Ge<sub>3</sub>Ir<sub>2</sub>S<sub>3</sub> (space group R-3, No. 148); ML-r2SCAN and r2SCAN+rVV10; static k value: 16
AlCa<sub>3</sub>P<sub>3</sub> (space group Cmce, No. 64); ML-DFT-HSE06; optical dielectric constant: 7.1
HgScCsSe<sub>3</sub> (space group P42<sub>1</sub>2, No. 90); ML-r2SCAN+rVV10; average electron effective mass: 0.5 mₑ
Ra<sub>2</sub>MnO<sub>6</sub>H<sub>6</sub> (space group Pmmm, No. 47); ML-r2SCAN+U; heat of formation: -1.8 eV atom⁻¹
antipovite (Cu<sub>5</sub>O<sub>10</sub>P<sub>2</sub>), (011)-oriented surface; ML-r2SCAN+U; ionization potential: 7.0 eV
Na (110)/tetragonal zirconia-structured ZrO<sub>2</sub> (101); ML-r2SCAN+rVV10 (remark: this method failed a lab check); W<sub>sep</sub>: 0.6 J m-2
rutile CoF<sub>2</sub> (100)/cubic ZrOS (110); ML-r2SCAN+rVV10 with HSE06 band edges; valence-band offset (CoF<sub>2</sub> minus ZrOS): -0.9 eV
W<sub>6</sub>Sm<sub>3</sub>Br<sub>2</sub>ClO<sub>24</sub> (space group P-1, No. 2); ML-DFT-r2SCAN (remark: without LO-TO splitting); ω<sub>max</sub>(Γ): 1052 cm⁻¹
amorphous Ta64Mo26Ga10 oxide; ML-r2SCAN+rVV10 (remark: a learned potential made the glass); Young's modulus: 72 GPa
melt-quenched amorphous As<sub>18</sub>Ge<sub>34</sub>Se<sub>48</sub>; ML-r2SCAN with HSE06's shift (remark: a learned potential made the glass; this method failed a lab check); predicted Tauc gap: 1.1 eV
ordered Rb<sub>2</sub>SnBr<sub>1.5</sub>Cl<sub>4.5</sub> (space group Cm, No. 8); ML-G0W0 with spin-orbit coupling; predicted bandgap energy: 4.7 eV
a-Ac<sub>2</sub>O<sub>3</sub> on a SiGe substrate; ML-r2SCAN with hybrid band edges (remark: a learned potential made the glass; this method failed a lab check); conduction band discontinuity (Ac<sub>2</sub>O<sub>3</sub> minus SiGe): 1.8 eV
β-Al1.5In0.5O3/β-Al0.75In0.25GaO3 on β-Ga2O3(010); an ML model of a dielectric-dependent hybrid + SOC (remark: this method failed a lab check); valence-band offset (β-Al<sub>1.5</sub>In<sub>0.5</sub>O<sub>3</sub> minus β-Al<sub>0.75</sub>In<sub>0.25</sub>GaO<sub>3</sub>): -0.3 eV
melt-quenched amorphous Ge<sub>29</sub>Se<sub>34</sub>Si<sub>26</sub>Te<sub>11</sub>; an ML model of a learned potential; density: 4.1 g/cm3
Ti2VSbN (space group Cmcm), neutral N vacancy, N-rich; ML-DFT-r2SCAN; E<sub>form</sub>: 3.8 eV
Ce3PtZrO9 (space group Cc), (010) surface; ML-DFT-r2SCAN; ionization potential: 5.3 eV
amorphous In77Zn13Ga10 oxide; ML-r2SCAN+rVV10 (remark: a learned potential made the glass); ΔE<sub>form</sub>: -1.8 eV atom⁻¹
film of crystalline Ta<sub>3</sub>ZrN<sub>4</sub> on a-ZrO<sub>2</sub>; ML-DFT-r2SCAN (remark: a learned potential made the glass); unrelaxed interfacial separation energy per unit area: 1.2 J m-2
Ga<sub>2</sub>In<sub>6</sub>Mn<sub>3</sub>Se<sub>5</sub>S<sub>9</sub> (space group P-1, No. 2); ML-r2SCAN+rVV10; average electron effective mass: 0.4 mₑ
elemental bismuth-II, dilute Ti solute; ML-r2SCAN+rVV10; solution enthalpy referenced to the pure solute element: 0.8 eV
MoSc<sub>2</sub>Si<sub>2</sub> (space group P4/mbm, No. 127); ML-DFT-r2SCAN; free-carrier plasma frequency: 2.9 eV
PbHfO<sub>3</sub>/BiSc<sub>0.25</sub>In<sub>0.75</sub>O<sub>3</sub> (substrate: Ba<sub>0.5</sub>Pb<sub>0.5</sub>Hf<sub>0.5</sub>Ti<sub>0.5</sub>O<sub>3</sub>(001)); an ML model of a dielectric-dependent hybrid + SOC (remark: this method failed a lab check); valence-band offset (PbHfO<sub>3</sub> minus BiSc<sub>0.25</sub>In<sub>0.75</sub>O<sub>3</sub>): 0.0 eV
ZrCsO<sub>2</sub>F (space group P4/mmm, No. 123); ML-DFT-HSE06; predicted bandgap energy: 4.4 eV
Sn<sub>10</sub>Cu<sub>24</sub>In<sub>3</sub>Zn<sub>9</sub>La<sub>6</sub> (space group I4<sub>1</sub>md, No. 109); ML-DFT-r2SCAN; heat of formation: -0.3 eV atom⁻¹
NbAu3 (space group P4/mmm); ML-DFT-r2SCAN; heat of formation: -0.1 eV atom⁻¹
Li6Ga2SiW3S13 (space group P-1), S vacancy, in the growth that favours it most; ML-r2SCAN+rVV10 with HSE06 band edges (remark: further charges may be stable); formation energy for E<sub>F</sub> in the middle of the band gap: 1.8 eV
Ir3Sc on amorphous HfO2; ML-DFT-r2SCAN (remark: a learned potential made the glass); unrelaxed interfacial separation energy per unit area: 3.4 J m-2
Gd4Cr4SiO20 (space group P1); ML-G0W0@HSE06 with spin-orbit coupling; predicted bandgap energy: 4.4 eV
antifluorite Ir<sub>2</sub>P (100)/TiO<sub>2</sub> (100) (P4<sub>2</sub>/mnm) interface; ML-r2SCAN+rVV10 (remark: this method failed a lab check); W<sub>sep</sub>: 1.7 J m-2
BiYSe<sub>3</sub> (space group P2<sub>1</sub>/m, No. 11), Zr<sub>Y</sub> center; ML-r2SCAN+rVV10 with HSE06 band edges (remark: further charges may be stable); trap level E<sub>t</sub> − E<sub>v</sub> (+/0): 1.6 eV
Fm-3m Ir(111) on C2/m Lu2Si2O7(110); ML-r2SCAN+rVV10 with HSE06 band edges (remark: this method failed a lab check); φ<sub>Bn</sub>: 2.8 eV
GeAsSe (space group Pnna, No. 52), at 300 kelvin; ML-r2SCAN+rVV10; isotope-pure lattice thermal conductivity (LTC): 4 W m⁻¹ K⁻¹